La2Cd2GaCo3Ge8 [I4/mmm] by ML-DFT (r2SCAN) → universal anisotropy index 0.159
Al<sub>4</sub>PdPtSr<sub>2</sub> [Amm2] by ML-DFT (r2SCAN) → universal anisotropy index 0.72
CaLaMg<sub>4</sub> [F-43m] by ML-DFT (r2SCAN) → universal anisotropy index 0.116
KAg2InS3 [P21/c] by ML-r²SCAN+rVV10 → universal anisotropy index 0.93
Ca<sub>3</sub>Ir<sub>3</sub>NiSi<sub>2</sub> [Cmcm] by ML-DFT (r2SCAN) → universal anisotropy index 0.39
Al<sub>9</sub>NiRu<sub>2</sub> [P4/mmm] by ML-DFT (r2SCAN) → universal anisotropy index 0.81
B<sub>2</sub>MnO<sub>8</sub>Si<sub>2</sub> [P321] by ML-r²SCAN+U → universal anisotropy index 0.29
Hf2SnAs [R-3m] by ML-DFT (r2SCAN) → universal anisotropy index 2.9
Sc3Ag4Zn4 [Immm] by ML-DFT (r2SCAN) → universal anisotropy index 2.03
Ac<sub>2</sub>AsO<sub>2</sub>PRh<sub>2</sub> [P4mm] by ML-DFT (r2SCAN) → universal anisotropy index 0.70
BrCU [P4/nmm] by ML-r²SCAN+rVV10 → universal anisotropy index 4.8
Co<sub>4</sub>FeTa [P4/mmm] by ML-DFT (r2SCAN) → universal anisotropy index 1.04
AsIn<sub>5</sub>P<sub>4</sub> [P2<sub>1</sub>] by ML-DFT (r2SCAN) → universal anisotropy index 0.41
In<sub>2</sub>NSc<sub>2</sub> [R-3m] by ML-DFT (r2SCAN) → universal anisotropy index 1.62
Ni<sub>2</sub>P<sub>2</sub>SbY [P-3m1] by ML-DFT (r2SCAN) → universal anisotropy index 0.90
As<sub>4</sub>GaRa<sub>3</sub> [Immm] by ML-r²SCAN+rVV10 → universal anisotropy index 0.65
CoIr2Pt [I-4m2] by ML-DFT (r2SCAN) → universal anisotropy index 0.49
Gd4Lu2O9 [P21/c] by ML-DFT (r2SCAN) → universal anisotropy index 0.208
Eu2IrGe [Amm2] by ML-DFT (r2SCAN) → universal anisotropy index 1.00
MnPd<sub>2</sub>Sn<sub>3</sub>Y<sub>3</sub> [Cmcm] by ML-DFT (r2SCAN) → universal anisotropy index 0.257
CuGa<sub>3</sub>Ge<sub>2</sub>Ti<sub>3</sub> [P3m1] by ML-DFT (r2SCAN) → universal anisotropy index 0.29
AuIr<sub>5</sub> [Fddd] by ML-DFT (r2SCAN) → universal anisotropy index 0.31
GeLaNb [P4/nmm] by ML-DFT (r2SCAN) → universal anisotropy index 2.07
Ho8In3Ga3FeNi4 [Amm2] by ML-DFT (r2SCAN) → universal anisotropy index 0.80
HfSc4TaAl4Ni8 [P-6] by ML-DFT (r2SCAN) → universal anisotropy index 0.253
GeNbZr<sub>2</sub> [P4/mmm] by ML-DFT (r2SCAN) → universal anisotropy index 0.84
Bi<sub>2</sub>La<sub>3</sub>Se [Immm] by ML-r²SCAN+rVV10 → universal anisotropy index 1.87
S<sub>2</sub>Sb<sub>3</sub>Te [P-3m1] by ML-r²SCAN+rVV10 → universal anisotropy index 2.44
AlBaBiN<sub>2</sub>O<sub>5</sub> [P2<sub>1</sub>/c] by ML-DFT (r2SCAN) → universal anisotropy index 1.76
As<sub>2</sub>Cr<sub>5</sub>MnTe [P-3m1] by ML-DFT (r2SCAN) → universal anisotropy index 0.68
PdTcTi [P4/nmm] by ML-DFT (r2SCAN) → universal anisotropy index 0.39
AlLa<sub>2</sub>N<sub>2</sub> [I4/mmm] by ML-DFT (r2SCAN) → universal anisotropy index 0.37